BiZr on amorphous ZrO2 by ML-r²SCAN (remark: a learned potential made the glass) => W_sep (unrelaxed) 1.7 J/m²
CdAl on amorphous SiO2 by ML-r²SCAN (remark: a learned potential made the glass) => W_sep (unrelaxed) 0.3 J/m²
amorphous SiO2–CaNi interface by ML-r²SCAN (remark: a learned potential made the glass) => W_sep (unrelaxed) 2.1 J/m²
crystalline Ni3W on amorphous HfSiO4 with 2 O/nm² between them by ML-r²SCAN (remark: a learned potential made the glass) => W_sep (unrelaxed) 1.6 J/m²
amorphous ZrO2–largely disordered SrW interface, with 2 interfacial O atoms per nm² by ML-r²SCAN (remark: a learned potential made the glass) => W_sep (unrelaxed) 3.5 J/m²
amorphous ZrO2–Si3Mn interface by ML-r²SCAN (remark: a learned potential made the glass) => W_sep (unrelaxed) 1.7 J/m²
amorphous HfSiO4–Ta3W interface by ML-r²SCAN (remark: a learned potential made the glass) => W_sep (unrelaxed) 2.3 J/m²
amorphous ZrO2–largely disordered Pb3Zr interface by ML-r²SCAN (remark: a learned potential made the glass) => W_sep (unrelaxed) 1.4 J/m²
CoNi on amorphous ZrO2 by ML-r²SCAN (remark: a learned potential made the glass) => W_sep (unrelaxed) 1.9 J/m²
amorphous HfO2–crystalline PtC interface, with 7 interfacial O atoms per nm² by ML-r²SCAN (remark: a learned potential made the glass) => W_sep (unrelaxed) 2.7 J/m²
amorphous HfO2–Ru3Sr interface by ML-r²SCAN (remark: a learned potential made the glass) => W_sep (unrelaxed) 2.3 J/m²
amorphous HfO2–crystalline CdN interface by ML-r²SCAN (remark: a learned potential made the glass) => W_sep (unrelaxed) 1.4 J/m²
amorphous ZrO2–PtIn interface by ML-r²SCAN (remark: a learned potential made the glass) => W_sep (unrelaxed) 0.8 J/m²
MoOs on amorphous ZrO2 by ML-r²SCAN (remark: a learned potential made the glass) => W_sep (unrelaxed) 3.0 J/m²
amorphous Al2O3–crystalline W3Nb interface by ML-r²SCAN (remark: a learned potential made the glass) => W_sep (unrelaxed) 2.7 J/m²
W3Ir on amorphous ZrO2 with 2 O/nm² between them by ML-r²SCAN (remark: a learned potential made the glass) => W_sep (unrelaxed) 3.4 J/m²
amorphous SiO2–Re3Ir interface by ML-r²SCAN (remark: a learned potential made the glass) => W_sep (unrelaxed) 1.1 J/m²
amorphous HfO2–crystalline Be3RuN4 interface, with 4.5 interfacial O atoms per nm² by ML-r²SCAN (remark: a learned potential made the glass) => W_sep (unrelaxed) 3.9 J/m²
amorphous Al2O3–crystalline Ti3AlC4 interface, with 7 interfacial O atoms per nm² by ML-r²SCAN (remark: a learned potential made the glass) => W_sep (unrelaxed) 2.3 J/m²
amorphous Al2O3–crystalline CuTa interface by ML-r²SCAN (remark: a learned potential made the glass) => W_sep (unrelaxed) 2.9 J/m²
Bi3Tc on amorphous ZrO2 with 2 O/nm² between them by ML-r²SCAN (remark: a learned potential made the glass) => W_sep (unrelaxed) 1.1 J/m²
amorphous HfSiO4–crystalline Ta3ZrN4 interface, with 4.5 interfacial O atoms per nm² by ML-r²SCAN (remark: a learned potential made the glass) => W_sep (unrelaxed) 3.1 J/m²
amorphous SiO2–crystalline Ti interface by ML-r²SCAN (remark: a learned potential made the glass) => W_sep (unrelaxed) 3.6 J/m²
amorphous HfO2–largely disordered Lu3Ca interface, with 4.5 interfacial O atoms per nm² by ML-r²SCAN (remark: a learned potential made the glass) => W_sep (unrelaxed) 4.2 J/m²
amorphous HfO2–BiZr interface by ML-r²SCAN (remark: a learned potential made the glass) => W_sep (unrelaxed) 1.4 J/m²
amorphous HfSiO4–Mn3In interface by ML-r²SCAN (remark: a learned potential made the glass) => W_sep (unrelaxed) 0.4 J/m²
amorphous Al2O3–Au3Pt interface by ML-r²SCAN (remark: a learned potential made the glass) => W_sep (unrelaxed) 0.6 J/m²
Re3Pd on amorphous Al2O3 by ML-r²SCAN (remark: a learned potential made the glass) => W_sep (unrelaxed) 1.4 J/m²
amorphous ZrO2–crystalline MoCa interface by ML-r²SCAN (remark: a learned potential made the glass) => W_sep (unrelaxed) 3.6 J/m²
Mn3Al on amorphous Al2O3 with 2 O/nm² between them by ML-r²SCAN (remark: a learned potential made the glass) => W_sep (unrelaxed) 1.9 J/m²
amorphous HfSiO4–Ru3Mn interface by ML-r²SCAN (remark: a learned potential made the glass) => W_sep (unrelaxed) 1.2 J/m²
TiV on amorphous Al2O3 with 4.5 O/nm² between them by ML-r²SCAN (remark: a learned potential made the glass) => W_sep (unrelaxed) 2.7 J/m²